Approximate values from a learned model for possibly hypothetical materials

ML-HSE06 hybrid DFT run on tetragonal Mg2RhAgSn2 in P-4m2 finished: estimated energy band gap = 0.0 eV
ML-HSE06 hybrid DFT run on monoclinic K10Na5Ag6As6P in Cm finished: estimated energy band gap = 1.6 eV
ML-HSE06 hybrid DFT run on hexagonal Li4ZnN2 in P622 finished: estimated energy band gap = 2.0 eV
ML-GW (G0W0 from r2SCAN) run on orthorhombic HgCd2Se3 in Imm2 finished: estimated energy band gap = 0.9 eV
ML-HSE06 hybrid DFT run on monoclinic Rb2ZnSbH in P21/m finished: estimated energy band gap = 2.2 eV
ML-HSE06 hybrid DFT run on InAlTeS in P3m1 finished: estimated energy band gap = 1.3 eV
ML-HSE06 hybrid DFT run on monoclinic C10H9BrClNO2 in P21 finished: estimated energy band gap = 4.3 eV
ML-HSE06 hybrid DFT run on trigonal ordered Sb2Se2.5S0.5 in P-3m1 finished: estimated energy band gap = 0.3 eV